{"formula": "InAs(110) (F-43m)/AgAlTe₂(110) (I-42d)", "xc": "ML-r2SCAN+rVV10 with HSE06 band edges", "valence offset (film less substrate) [eV]": 0.29}